Estimates for ideal, clean interfaces

Mo(110) on Sc-ended ScB2(0001) (aluminium diboride structure) by ML-estimated r2SCAN+rVV10 (remark: this method has passed no lab check, and failed one on pairs that react) → work of separation 3.73 J/m²
Pnnm PtGe2(101) on C2/c Y2SiO5(20-1) by ML-estimated r2SCAN+rVV10 (remark: this method failed a lab check: work of separation) → work of separation 1.03 J/m²
orthorhombic VB(111) on an orthorhombic Cu3Ge(100) substrate by ML-estimated r2SCAN+rVV10 → work of separation 3.13 J/m²
fcc Pt(111) on a tetragonal Pb2ZrTiO6(110) [perovskite (100)] substrate by ML-estimated r2SCAN+rVV10 (remark: this method failed a lab check: work of separation) → work of separation 1.41 J/m²
cubic NiMnSb(100) on an orthorhombic Rb2S3(100) substrate by ML-estimated r2SCAN+rVV10 (remark: this method failed a lab check: work of separation) → work of separation 1.56 J/m²
R-3m RbLaO2(10-14) on Fm-3m Mg2Si(110) by ML-estimated r2SCAN+rVV10 → work of separation 0.8 J/m²
orthorhombic CuTe(001) on a cubic LaPd3(111) substrate by ML-estimated r2SCAN+rVV10 → work of separation 1.22 J/m²
rock-salt HoN(100) on a spinel MgIn2S4(100) substrate by ML-estimated r2SCAN+rVV10 → work of separation 0.7 J/m²
Pnma Ca2Si(011) on Fd-3m Ca2Nb2O7(110) by ML-estimated r2SCAN+rVV10 → work of separation 1.24 J/m²
hexagonal CaAgAs(10-10) on a cubic BeSe(111)A substrate by ML-estimated r2SCAN+rVV10 → work of separation 1.16 J/m²
tetragonal TiAl(101) on a tetragonal W5Si3(110) substrate by ML-estimated r2SCAN+rVV10 → work of separation 4.09 J/m²
M-LiTa3O8(110) on a cubic Cs2PbCl6(110) substrate by ML-estimated r2SCAN+rVV10 → work of separation 0.26 J/m²
fcc Ag(111) on a monoclinic PbTi3O7(100) substrate by ML-estimated r2SCAN+rVV10 (remark: this method failed a lab check: work of separation) → work of separation 0.65 J/m²
cubic TiN(100) on a hexagonal NiAs(10-11) substrate by ML-estimated r2SCAN+rVV10 → work of separation 1.89 J/m²
Ni(111) on KCl(110) (rock salt structure) by ML-estimated r2SCAN+rVV10 (remark: this method failed a lab check: a work of adhesion's change between two substrates) → work of separation 0.57 J/m²
hexagonal Nb2GaC(10-10) on a hexagonal ZnO(10-10) substrate by ML-estimated r2SCAN+rVV10 (remark: this method failed a lab check: work of separation) → work of separation 1.41 J/m²
Pm-3m LuMg(100) on F-43m GaAs(100) by ML-estimated r2SCAN+rVV10 (remark: this method failed a lab check: work of separation) → work of separation 3.38 J/m²
tetragonal Ti5Se4(110) on a tetragonal Ti5Si4(001) substrate by ML-estimated r2SCAN+rVV10 → work of separation 2.33 J/m²
hexagonal Tb(0001) on an α-V3S(110) substrate by ML-estimated r2SCAN+rVV10 → work of separation 2.98 J/m²
Au(111) on AlN(11−20) (wurtzite structure) by ML-estimated r2SCAN+rVV10 (remark: this method failed its lab check) → work of separation 1.34 J/m²
fcc Cu(111) on a cubic HfW2(111) substrate by ML-estimated r2SCAN+rVV10 → work of separation 4.19 J/m²
Hf(0001) bonded to ZrSi(111) by ML-estimated r2SCAN+rVV10 (remark: this method has passed no lab check, and failed one on pairs that react) → work of separation 3.45 J/m²
Pm-3m SrTl(100) on F-43m AlSb(100) by ML-estimated r2SCAN+rVV10 (remark: this method failed a lab check: work of separation) → work of separation 1.73 J/m²
cubic Co2MnSi(111) on a rhombohedral CuInO2(01-12) substrate by ML-estimated r2SCAN+rVV10 (remark: this method failed a lab check: work of separation) → work of separation 2.2 J/m²
hexagonal YCu5(10-10) on a tetragonal FePd(101) substrate by ML-estimated r2SCAN+rVV10 → work of separation 3.06 J/m²
oP10-CrB4(101) on a cubic NaCl(100) substrate by ML-estimated r2SCAN+rVV10 (remark: this method failed a lab check: work of separation) → work of separation 0.51 J/m²
orthorhombic Ba2ZnBi2(110) on a rhombohedral RbHoS2(0001) substrate by ML-estimated r2SCAN+rVV10 → work of separation 0.66 J/m²
I4/m Ta4N5(001) on Pm-3m LaCd(111) by ML-estimated r2SCAN+rVV10 → work of separation 2.23 J/m²
I4/mcm TiSb2(112) on P42/mnm TiO2(101) by ML-estimated r2SCAN+rVV10 (remark: this method failed a lab check: work of separation) → work of separation 1.35 J/m²
anti-ThCr2Si2-type Gd2BiO2(001) on a rhombohedral Ca2AsI(10-14) substrate by ML-estimated r2SCAN+rVV10 (remark: this method failed a lab check: work of separation) → work of separation 0.89 J/m²
trigonal Ni2In3(0001) on a cubic CdSe(111)A substrate by ML-estimated r2SCAN+rVV10 (remark: this method failed a lab check: work of separation) → work of separation 1.54 J/m²
fcc Ag(100) on an orthorhombic ZrSi(010) substrate by ML-estimated r2SCAN+rVV10 → work of separation 2.19 J/m²